These calculated values have been blurred a little, so none is exact

α-gallium mononitride, In-N pair (In_Ga–N_i); approximate hybrid DFT (HSE06); pair binding energy for In_Ga^{0} + N_i^{+} -> (In_Ga–N_i)^{+} (> 0 is attractive): -0.17 eV
monoclinic hafnium(IV) oxide in #14, Sn-H pair (Sn_Hf–H_i); approximate hybrid DFT (HSE06); pair binding energy for Sn_Hf^{2-} + H_i^{-} -> (Sn_Hf–H_i)^{3-} (> 0 is attractive): 0.06 eV
hafnium zirconate in #7, F-Sc pair (F_O–Sc_Hf), an ordered alloy; approximate hybrid DFT (HSE06); pair binding energy for F_O^{-} + Sc_Hf^{-} -> (F_O–Sc_Hf)^{2-} (> 0 is attractive): 0.36 eV
diamond cubic elemental silicon, C-P pair (C_Si–P_Si); approximate hybrid DFT (HSE06); pair binding energy for C_Si^{0} + P_Si^{+} -> (C_Si–P_Si)^{+} (> 0 is attractive): -0.69 eV
alpha-aluminum(III) oxide, Si-O pair (Si_Al–O_i); approximate hybrid DFT (HSE06); pair binding energy for neutral pair from neutral constituents (> 0 is attractive): 3.39 eV